Machine-learning estimates, not calculations

o-HfO2 (Pca21), C on O's site next to interstitial Cr
functional: ML-HSE06
remark: shallow levels aren't counted
location of ε(+6/+4) above the valence band edge: 2.34 eV